Estimates for ideal, clean interfaces

Calculations on Hf3AlN(010) (Cmcm) deposited on ScAuSn(110) (F-43m) with ML-predicted r2SCAN+rVV10 (remark: this method failed a lab check: work of separation) yield a work of separation of 3.45 J/m².

Calculations on Nb5Se4(110) (I4/m) deposited on TaB2(10-12) (P6/mmm) with ML-predicted r2SCAN+rVV10 yield a work of separation of 2.04 J/m².

With ML-predicted r2SCAN+rVV10, we obtain for Cmcm VB(111) on Pmmn Cu3Ge(100) a work of separation of 3.13 J/m².

With ML-predicted r2SCAN+rVV10, we obtain for ErMg(110) (Pm-3m) deposited on TaN(10-10) (P-62m) a work of separation of 3.95 J/m².

With ML-predicted r2SCAN+rVV10, we obtain for Fm-3m La(100) on Pnma GdGaO3(001) (remark: this method failed a lab check: work of separation) a work of separation of 2.42 J/m².

With ML-predicted r2SCAN+rVV10, we obtain for ZrW2(111) (Fd-3m) deposited on ScRh3(111) (Pm-3m) a work of separation of 5.35 J/m².

With ML-predicted r2SCAN+rVV10, we obtain for Zr3Te(100) (I-4) deposited on YP(100) (Fm-3m) a work of separation of 1.71 J/m².

With ML-predicted r2SCAN+rVV10, we obtain for YbSi2(10-11) (P6/mmm) deposited on Mg2Si(111) (Fm-3m) (remark: this method failed a lab check: work of separation) a work of separation of 0.87 J/m².

Calculations on Ccce AuSn4(010) on P-6m2 NbN(10-12) with ML-predicted r2SCAN+rVV10 yield a work of separation of 2.84 J/m².

Calculations on Mo5Si3(101) (I4/mcm) deposited on Cu3Sn(100) (Pmmn) with ML-predicted r2SCAN+rVV10 yield a work of separation of 3.06 J/m².

With ML-predicted r2SCAN+rVV10, we obtain for P-3m1 Ba5Ta4O15(0001) on Fd-3m MgAl2O4(111) a work of separation of 2.37 J/m².

With ML-predicted r2SCAN+rVV10, we obtain for Cd(0001) bonded to HfSiO4(101) (remark: this method failed a lab check: a work of adhesion's change between two substrates) a work of separation of 0.82 J/m².

Calculations on Ru(0001) on Al2O3(100) (β-gallia structure) with ML-predicted r2SCAN+rVV10 (remark: this method failed a lab check: a work of adhesion's change between two substrates) yield a work of separation of 0.8 J/m².

Calculations on LiTl(110) (Pm-3m) deposited on ScBO3(10-11) (R-3c) with ML-predicted r2SCAN+rVV10 (remark: this method failed a lab check: work of separation) yield a work of separation of 0.83 J/m².

With ML-predicted r2SCAN+rVV10, we obtain for BaF2(111) (Fm-3m) deposited on ZnAl2O4(111) (Fd-3m) a work of separation of 1.57 J/m².

With ML-predicted r2SCAN+rVV10, we obtain for FeNi3(100) (Pm-3m) deposited on Fe2O3(10-11) (R-3c) (remark: this method failed a lab check: work of separation) a work of separation of 2.28 J/m².

With ML-predicted r2SCAN+rVV10, we obtain for Hf(10-11) (P63/mmc) deposited on BiOI(001) (P4/nmm) (remark: this method failed a lab check: work of separation) a work of separation of 0.87 J/m².

With ML-predicted r2SCAN+rVV10, we obtain for ThSe(100) (Fm-3m) deposited on KLaTe2(10-14) (R-3m) (remark: this method failed a lab check: work of separation) a work of separation of 0.57 J/m².

Calculations on VH2(111) (Fm-3m) deposited on Rb2Se(111) (Fm-3m) with ML-predicted r2SCAN+rVV10 (remark: this method failed a lab check: work of separation) yield a work of separation of 0.3 J/m².

Calculations on TiSi(110) (Pnma) deposited on Dy2O2Te(102) (I4/mmm) with ML-predicted r2SCAN+rVV10 (remark: this method failed a lab check: work of separation) yield a work of separation of 1.31 J/m².

Calculations on P63/mmc C(0001) on R-3 MgTiO3(0001) with ML-predicted r2SCAN+rVV10 (remark: this method failed a lab check: work of separation) yield a work of separation of 0.38 J/m².

Calculations on R-3m Bi(0001) on Cmcm SrSn(010) with ML-predicted r2SCAN+rVV10 yield a work of separation of 0.62 J/m².

Calculations on La(0001) (P63/mmc) deposited on CoPt(001) (P4/mmm) with ML-predicted r2SCAN+rVV10 yield a work of separation of 4.07 J/m².

With ML-predicted r2SCAN+rVV10, we obtain for PtIn2(111) (Fm-3m) deposited on ZnSb(001) (Pbca) (remark: this method failed a lab check: work of separation) a work of separation of 1.01 J/m².

With ML-predicted r2SCAN+rVV10, we obtain for Nb4AlC3(0001) (P63/mmc) deposited on Zr3Ge(100) (P42/n) a work of separation of 3.54 J/m².

Calculations on Zr3Al3C5(0001) (P63/mmc) deposited on LaPt2(111) (Fd-3m) with ML-predicted r2SCAN+rVV10 yield a work of separation of 3.35 J/m².

Calculations on LaSb(100) (Fm-3m) deposited on BaSe(100) (Fm-3m) with ML-predicted r2SCAN+rVV10 (remark: this method failed a lab check: work of separation) yield a work of separation of 1 J/m².

Calculations on ZrTe3(10-1) (P21/m) deposited on Ti2N(111) (P42/mnm) with ML-predicted r2SCAN+rVV10 yield a work of separation of 2.48 J/m².

Calculations on LiZn(100) (Fd-3m) deposited on MgMoN2(10-12) (P63/mmc) with ML-predicted r2SCAN+rVV10 (remark: this method failed a lab check: work of separation) yield a work of separation of 2.23 J/m².

With ML-predicted r2SCAN+rVV10, we obtain for Co(10-11) (P63/mmc) deposited on NbP(101) (I41md) a work of separation of 3.84 J/m².

With ML-predicted r2SCAN+rVV10, we obtain for Ti2C(100) (Fd-3m) deposited on PbSe(100) (Fm-3m) (remark: this method failed a lab check: work of separation) a work of separation of 2.22 J/m².

With ML-predicted r2SCAN+rVV10, we obtain for OsAl2(001) (I4/mmm) deposited on PtS2(0001) (P-3m1) a work of separation of 1.57 J/m².